At the ML-r²SCAN level, largely disordered Mo3La on amorphous ZrO2 (remark: a learned potential made the glass) shows a W$_{sep}$ (unrelaxed) of 3.79 J/m^2.
According to ML-r²SCAN, a crystalline Pt$_3$Au gate electrode on amorphous HfSiO$_4$, with 4.5 interfacial O atoms per nm² (remark: a learned potential made the glass) has a W$_{sep}$ (unrelaxed) of 1.10 J/m^2.
According to ML-r²SCAN, a crystalline HfTa gate electrode on amorphous Al$_2$O$_3$ (remark: a learned potential made the glass) has a W$_{sep}$ (unrelaxed) of 3.80 J/m^2.
According to ML-r²SCAN, a SbTi gate electrode on amorphous HfO$_2$ (remark: a learned potential made the glass) has a W$_{sep}$ (unrelaxed) of 1.41 J/m^2.